ML-r2SCAN+rVV10 with HSE06 band edges gives Ni(001) on Na2O(111) (antifluorite structure) an electron barrier of 2.51 eV. ML-r2SCAN+rVV10 with HSE06 band edges gives Zn(0001) on ZnGa2O4(001) (spinel structure) an electron barrier of 0.79 eV. ML-r2SCAN+rVV10 with HSE06 band edges gives the baddeleyite-structured HfO2(001)–Ga(010) interface an electron barrier of 1.52 eV. ML-r2SCAN+rVV10 with HSE06 band edges gives the layered boron nitride-structured BN(0001)–Tl(0001) interface an electron barrier of 2.32 eV.